A fitted model's guesses for real and hypothetical materials (not simulated directly):

When the Ag(111) (Fm-3m)/LaOS(110) (Cmce) interface is calculated with ML-r²SCAN+rVV10, the minimum interfacial distance is 2.6 Å.
When LaAl3FeIr2Pt2 [P21/m, monoclinic] is calculated with ML-r²SCAN, the solar energy absorption of an opaque layer is 43 %.
We ran ML-r²SCAN on Ir2Pt [Cmcm] (remark: probably metallic, and in good metals electrons carry most of the heat) and found that its minimum lattice thermal conductivity κ_min is 0.9 W m⁻¹ K⁻¹.
We ran ML-r²SCAN on Ba2Sr2MnFeWAcO12 [P42, tetragonal] and found that its theoretical density is 7.2 g/cc.
We ran ML-r²SCAN on Y8Si3PS4 [P31m] and found that its absorptive part of the interband relative permittivity at 2 eV is 10.
We ran ML-HSE06 on KI2 [Pnna, orthorhombic] and found that its theoretical density is 3.5 g/cc.
We ran ML-r²SCAN+SOC on CsReO2Cl4 [P-421m] and found that its conduction-band spin splitting is 6 meV.
When PbBiO(PO4) [P-1, triclinic] (at 300 K) is calculated with ML-r²SCAN, the volumetric specific heat at constant volume is 2.0 MJ/(m³ K).